Estimates for ideal, clean interfaces

ML-estimated r2SCAN+rVV10 gives ThGe(100) on TiB₂(0001) a work of interfacial separation of 3.35 J m-2.

ML-estimated r2SCAN+rVV10 predicts that P-3m1 Ta2C(01-11) on I4/m Hf5Te4(110) has a work of interfacial separation of 1.96 J m-2.

ML-estimated r2SCAN+rVV10 predicts that NdZn(110) on Sr₂B₂O₅(101) (remark: this method failed a lab check: work of separation) has a work of interfacial separation of 1.08 J m-2.

ML-estimated r2SCAN+rVV10 predicts that PtSb(10-10) on Pd(100) has a work of interfacial separation of 2.79 J m-2.

ML-estimated r2SCAN+rVV10 predicts that MgAg(110) on Sr₂TiO₄(001) (remark: this method failed a lab check: work of separation) has a work of interfacial separation of 0.78 J m-2.

ML-estimated r2SCAN+rVV10 gives Ba₂PCl(10-14) on BeO(11-20) a work of interfacial separation of 0.58 J m-2.

ML-estimated r2SCAN+rVV10 predicts that P42/nmc HfO2(100) on Pnma SrY2O4(001) has a work of interfacial separation of 1.99 J m-2.

ML-estimated r2SCAN+rVV10 gives DyH₂(111) on BaAg₂(121) a work of interfacial separation of 1.17 J m-2.